Machine-learning estimates, not calculations

With estimated r2SCAN+rVV10, we obtain for hexagonal Tm(10-10) with a hexagonal HfB2(10-11) overlayer a work of separation of 3.32 J/m^2. Calculations on Pnma PtGe(101) on Ccce AuSn4(001) with estimated r2SCAN+rVV10 yield a work of separation of 1.63 J/m^2. With estimated r2SCAN+rVV10, we obtain for orthorhombic HfSi(001) with a tetragonal Nb5Te4(100) overlayer a work of separation of 1.3 J/m^2. Calculations on cubic TiRu(111) with a C49 ZrSi2(010) overlayer with estimated r2SCAN+rVV10 yield a work of separation of 5.15 J/m^2. With estimated r2SCAN+rVV10, we obtain for tetragonal K2UO4(001) with an antiperovskite Na3OCl(100) overlayer a work of separation of 0.69 J/m^2. With estimated r2SCAN+rVV10, we obtain for cubic KCl(110) with an AlB2-type YSi2(11-20) overlayer (remark: this method failed a lab check: work of separation) a work of separation of 0.32 J/m^2. With estimated r2SCAN+rVV10, we obtain for tetragonal BaTiO3(100) with a hexagonal Ti(10-10) overlayer (remark: this method failed a lab check: work of separation) a work of separation of 3.34 J/m^2. With estimated r2SCAN+rVV10, we obtain for CsCl-type YbIn(111) with a hexagonal Mg(0001) overlayer a work of separation of 1.59 J/m^2. With estimated r2SCAN+rVV10, we obtain for tetragonal Zr2Ni(211) with a cubic Ir(110) overlayer a work of separation of 5.95 J/m^2. With estimated r2SCAN+rVV10, we obtain for tetragonal BaTiO3(100) with a δ-UO3(100) overlayer a work of separation of 1.13 J/m^2. Calculations on the ZnF2(110) (rutile structure)/Pb(001) interface with estimated r2SCAN+rVV10 (remark: this method failed a lab check: a work of adhesion's change between two substrates) yield a work of separation of 0.44 J/m^2. Calculations on Pnma ScAlO3(100) on P-4m2 InGaP2(112) [zincblende (110)] with estimated r2SCAN+rVV10 yield a work of separation of 0.56 J/m^2. With estimated r2SCAN+rVV10, we obtain for the ZnGa2O4(001) (spinel structure)/Zr(0001) interface (remark: this method failed a lab check: a work of adhesion's change between two substrates) a work of separation of 2.89 J/m^2. Calculations on P213 PdGa(111) on Im-3m W(111) with estimated r2SCAN+rVV10 yield a work of separation of 4.16 J/m^2. Calculations on tetragonal TaP(001) with a tetragonal TiAl3(112) overlayer with estimated r2SCAN+rVV10 yield a work of separation of 4.4 J/m^2. Calculations on hexagonal Hf5Si3(0001) with a hexagonal Hf5Ge3(0001) overlayer with estimated r2SCAN+rVV10 yield a work of separation of 4.56 J/m^2.